Learned estimates of DFT results for materials that may not exist (not calculations).

We ran ML-r2SCAN+rVV10 shifted to the HSE06 gap on Br6Fr2LuNa (space group Fm-3m) and found that its RI (long-wavelength limit) is 1.80.

We ran ML-DFT-HSE06 on a Br dopant on a Se site in CsCu2NbSe4 (space group Ama2) (remark: further charges may be stable) and found that its (0/-1) acceptor level below the conduction band is 0.07 eV.

We ran ML-r2SCAN+U on Mg3CoFeO6 (space group R-3c) and found that its F_vib including zero-point energy at 298 K is 54 meV/atom.

When Na3PaS4 (space group Cmmm) is calculated with ML-r2SCAN+rVV10, the electron DOS mass mde is 14.0 m_0.

When CrSe3Sr6V2 (space group P422) is calculated with ML-DFT-r2SCAN, the imaginary part of the dielectric constant due to interband transitions at 0.75 eV is 11.2.

We ran ML-r2SCAN+rVV10 on a Rh (100) (Fm-3m)/AgAlSe2 (110) (I-42d) stack and found that its dipole potential step across the interface is 0.24 eV.

We ran ML-r2SCAN+rVV10 on AgBa2GeTe4 (space group I-42m) and found that its C44 is 13.2 GPa.

When AcBr3I3Li9O6U (space group Pm) is calculated with ML-DFT-r2SCAN, the mh* (DOS) is 2.69 m_0.

When H at an interstitial site in barium copper tin sulfide (BaCu2SnS4) (space group P3_121) (in the growth regime where the defect forms most readily) is calculated with ML-r2SCAN with HSE06 band edges (remark: further charges may be stable), the formation energy (charge 0, Fermi level at VBM) is 1.97 eV.

We ran ML-DFT-r2SCAN on Al2GaNiPt2Sc2W4 (space group Amm2) and found that its mean atomic volume is 15.8 Å^3/atom.

We ran ML-DFT-r2SCAN on BPt2Sc (space group P6_222) and found that its Im(ε) at 633 nm is 20.1.

When ordered AlAs0.75Sb0.25 (space group P-43m) (at T = 300 K) is calculated with ML-r2SCAN+rVV10, the median phonon scattering time for heat-carrying modes is 121 ps.